## K2PdSi5S12 (Cm), (131) surface
ML-DFT (r2SCAN) results
ionization energy: 5.2 eV

## orthorhombic Na2GdCl5(100) (Pnma)
ML-DFT (r2SCAN) results
ionization energy: 7.4 eV